Approximate values: calculated results with some random noise added.

The approximate PBE0 functional places the binding energy of the complex (isolated defects minus complex) for C_O[2−] + Mg_Hf[2−] → (C_O–Mg_Hf)[4−] for the (C_O–Mg_Hf) defect complex in ordered Hf0.5Zr0.5O2 (Pc, atomically ordered alloy) at about -0.9 eV.
The n-SBH obtained with approximate r²SCAN+rVV10 with HSE06 band edges for the Al(001)/rhombohedral trifluoride-type AlF3(10−10) interface is 2.36 eV.
The approximate PBE0 (7+/5+) thermodynamic transition level above the valence band edge for the (C_O–H_i) defect complex in ordered Hf0.5Zr0.5O2 (Pc, atomically ordered alloy) (remark: the host may rearrange around C_O–H_i(+7); C_O–H_i(+7) may not be converged) is about 2.50 eV.
The E_mig for 3D diffusion that approximate HSE06 assigns to Pt_i diffusion in CaF2 (Fm-3m, fluorite-type, q = 0) is 0.7 eV.
